Predictions of a model fitted to DFT for known or invented materials

Task: estimate the ML-r2SCAN result for a neutral oxygen monovacancy (V_{O}) in monoclinic LiGd(CO3)2 (C2/c) (O-rich growth conditions).
Answer: E_f 4.49 eV